formula  symmetry  theory  remark  result
Pt<sub>9</sub>Cr<sub>3</sub>Ca<sub>12</sub>Sr<sub>4</sub>  R-3m, no. 166  ML-r²SCAN  -  enthalpy of formation -0.65 eV atom⁻¹
a-Ge<sub>11.6</sub>Ti<sub>11.6</sub>Te<sub>8.3</sub>Nb<sub>1.7</sub>O<sub>66.9</sub>  -  ML-r2SCAN+rVV10  a learned potential made the glass  formation energy relative to the pure elements -2.16 eV atom⁻¹